Machine-learning estimates (not first-principles results)

We ran ML-r²SCAN+rVV10 on SiTe2 in P-31c and found that its vibrational free energy (200 K) is -4.6 meV/atom.
When monoclinic Ag2Zn3F8 in C2/m is calculated with ML-r2SCAN, the vibrational free energy (200 K) is 18.7 meV/atom.
We ran ML-r²SCAN+rVV10 on monoclinic Ba2Fe4Te3S3 in P2_1/c and found that its vibrational free energy (200 K) is -1.1 meV/atom.
We ran ML-r²SCAN+rVV10 on rhombohedral SnO in R-3m and found that its vibrational free energy (200 K) is 24.6 meV/atom.